Estimates, from a fitted model

ML-estimated ΔH_f [eV per atom]
Ag0.2Te0.8 -0.02
Ag8Ge0.6Sn0.4Te6 -0.15
Ir0.99Sc0.01 (Fm-3m, No. 225) -0.01
Al9EuFe2 -0.32
Br6K2W -1.27
Rb0.2Cs1.8NaNdCl6 -2.47
Bi2Co 0.08
GaGd2 -0.54
Te5Ti6 (C2/m, No. 12) -0.81
LiNSr -0.60
Li6Ho2GaSb5 -0.79
Cd11Sb2 -0.01
Bi3Nb -0.08
Pd3Sb7 -0.35
I2MoO12Se4 -0.99
In3V10 -0.05
Mg0.0605Cr1.1495Te2 -0.40
F4Ta -3.08
Be13Ca (Fm-3c, No. 226) -0.08
Na2PdF6 -2.23
Ni4Se -0.12
AgCdN 0.32
Zn0.3SiNi0.7F6 -3.00
FFeI (Pnma, No. 62) -1.40
OSr2Ti4 -0.81
Cl3In -1.40
BaH4NO8S2 -1.57
Ag3Ni2 0.14
O4Pd3 -0.51
AgInN2O7 -0.56
Cl2IrO -0.63
ClHg3IO2 -0.59